ML-DFT (r2SCAN) predicts that the (111) surface of La4Hf5Mo10 (P2/m) has a surface energy γ of 1.6 J m⁻². ML-DFT (r2SCAN) gives the (110) face of PdAl (Pm-3m, No. 221) a surface energy γ of 1.4 J m⁻². ML-DFT (r2SCAN) predicts that the (131) face of Mg2Co5B4 (Fmmm, No. 69) has a surface energy γ of 2.2 J m⁻². ML-DFT (r2SCAN) gives the (01-18) face of NaHf2O2 (R-3m, No. 166) a surface energy γ of 1.0 J m⁻².